Surrogate-model predictions

Q: What does ML-estimated r2SCAN+rVV10 give for a monoclinic yttrium orthosilicate (10-1)/cubic rubidium chloride (100) stack?
A: The ideal work of separation is 0.81 J/m^2.

Q: What does ML-estimated r2SCAN+rVV10 give for a tetragonal titanium hydride (101)/monoclinic tantalum pentoxide (100) stack (remark: this method failed a lab check: work of separation)?
A: The ideal work of separation is 1.61 J/m^2.

Task: estimate the ML-estimated r2SCAN+rVV10 result for Fm-3m Cu(110) on Im-3m Ra(110).
Answer: ideal work of separation 1.89 J/m^2

Task: estimate the ML-estimated r2SCAN+rVV10 result for a tetragonal lanthanum oxytelluride (101)/rhombohedral RbYS2(11-20) stack.
Answer: ideal work of separation 0.84 J/m^2